Estimated by a model fitted to DFT

* SiC [P6₃mc], diffusion of the N_C-v_C complex, 4H, +1 charge state: estimated r2SCAN migration barrier 4.08 eV
* monoclinic HfO₂ [P2₁/c], Fe_Hf–v_O complex: surrogate HSE06 (remark: shallow levels aren't counted) (−/2−) double acceptor level above the valence band 4.64 eV